Machine-learning estimates, not calculations

Q: What does ML-predicted r²SCAN+rVV10 give for Pm-3m ScRh3(111) on P6/mmm La10Si8O3(10-10)?
A: The work per unit area to separate the interface into two free surfaces is 3.3 J m-2.

Q: What does ML-predicted r²SCAN+rVV10 give for tetragonal V3B2(201)/orthorhombic SrHfO3(001) (remark: this method failed a lab check: work of separation)?
A: The work per unit area to separate the interface into two free surfaces is 2.7 J m-2.

Q: What does ML-predicted r²SCAN+rVV10 give for Cmce CoGe2(110) on P63mc AlN(11-20) (remark: this method failed a lab check: work of separation)?
A: The work per unit area to separate the interface into two free surfaces is 1.7 J m-2.

Task: estimate the ML-predicted r²SCAN+rVV10 result for orthorhombic GeS(100)/cubic Rb2S(111).
Answer: work per unit area to separate the interface into two free surfaces 0.3 J m-2

Task: estimate the ML-predicted r²SCAN+rVV10 result for cubic HoTl(110)/orthorhombic Si2N2O(110) (remark: this method failed a lab check: work of separation).
Answer: work per unit area to separate the interface into two free surfaces 2.3 J m-2

Task: estimate the ML-predicted r²SCAN+rVV10 result for Pm-3m FeCo(110) on C2/m NbTe2(20-1).
Answer: work per unit area to separate the interface into two free surfaces 1.5 J m-2

Q: What does ML-predicted r²SCAN+rVV10 give for rock salt-type ZrN(001) with a La(001) overlayer (remark: this method has passed no lab check, and failed one on pairs that react)?
A: The reversible work per unit area to separate the interface into two free surfaces is 1.9 J m-2.

Task: estimate the ML-predicted r²SCAN+rVV10 result for hexagonal Nb3S4(11-20)/hexagonal Nb3Se4(11-20).
Answer: work per unit area to separate the interface into two free surfaces 2.2 J m-2

Task: estimate the ML-predicted r²SCAN+rVV10 result for C2/m Gd3BiO3(100) on P-4m2 AlInP2(100) [zincblende (110)].
Answer: work per unit area to separate the interface into two free surfaces 1.5 J m-2

Task: estimate the ML-predicted r²SCAN+rVV10 result for C2/m NbSb2(20-1) on Cmc21 Gd3GaO6(110) (remark: this method failed a lab check: work of separation).
Answer: work per unit area to separate the interface into two free surfaces 0.6 J m-2

Q: What does ML-predicted r²SCAN+rVV10 give for δ-MoN-type MoN(10−10) with a W(110) overlayer (remark: this method has passed no lab check, and failed one on pairs that react)?
A: The reversible work per unit area to separate the interface into two free surfaces is 4.1 J m-2.

Q: What does ML-predicted r²SCAN+rVV10 give for Fm-3m Cs2ZrCl6(100) on P4/mmm K2PtCl4(001)?
A: The work per unit area to separate the interface into two free surfaces is 0.5 J m-2.

Q: What does ML-predicted r²SCAN+rVV10 give for monoclinic ScAl3N4(010) [wurtzite (11-20)]/orthorhombic InGaN2(010) [wurtzite (10-10)]?
A: The work per unit area to separate the interface into two free surfaces is 1.9 J m-2.

Task: estimate the ML-predicted r²SCAN+rVV10 result for fcc Pb(110)/cubic LaSn3(100).
Answer: work per unit area to separate the interface into two free surfaces 1.2 J m-2

Task: estimate the ML-predicted r²SCAN+rVV10 result for delafossite PtCoO2(0001)/hexagonal TaSi2(0001).
Answer: work per unit area to separate the interface into two free surfaces 6.4 J m-2

Task: estimate the ML-predicted r²SCAN+rVV10 result for trigonal Ag2F(01-11)/tetragonal SrGa4(112).
Answer: work per unit area to separate the interface into two free surfaces 1.6 J m-2

Task: estimate the ML-predicted r²SCAN+rVV10 result for orthorhombic perovskite-type NaTaO3(001) with a Rh(111) overlayer (remark: this method failed a lab check: a work of adhesion's change between two substrates).
Answer: reversible work per unit area to separate the interface into two free surfaces 1.1 J m-2

Task: estimate the ML-predicted r²SCAN+rVV10 result for Cmce Ga(111) on Pm-3m RuAl(111).
Answer: work per unit area to separate the interface into two free surfaces 4.8 J m-2

Task: estimate the ML-predicted r²SCAN+rVV10 result for P63/mcm Zr5Si3(0001) on P63/mmc Ti2AlN(0001).
Answer: work per unit area to separate the interface into two free surfaces 4.3 J m-2

Q: What does ML-predicted r²SCAN+rVV10 give for P63/mmc La(0001) on R-3m RbSmSe2(0001) (remark: this method failed a lab check: work of separation)?
A: The work per unit area to separate the interface into two free surfaces is 0.3 J m-2.

Q: What does ML-predicted r²SCAN+rVV10 give for NaCl-type ThGe(100)/tetragonal BaS3(001) (remark: this method failed a lab check: work of separation)?
A: The work per unit area to separate the interface into two free surfaces is 1.8 J m-2.

Task: estimate the ML-predicted r²SCAN+rVV10 result for Pm-3m TaIr3(100) on Amm2 BaTiO3(100) (remark: this method failed a lab check: work of separation).
Answer: work per unit area to separate the interface into two free surfaces 3.8 J m-2

Task: estimate the ML-predicted r²SCAN+rVV10 result for orthorhombic Ag3Sn(100)/trigonal TiS2(0001) (remark: this method failed a lab check: work of separation).
Answer: work per unit area to separate the interface into two free surfaces 0.8 J m-2

Task: estimate the ML-predicted r²SCAN+rVV10 result for hcp Os(10-10)/trigonal BaSb2O6(11-20) (remark: this method failed a lab check: work of separation).
Answer: work per unit area to separate the interface into two free surfaces 2.1 J m-2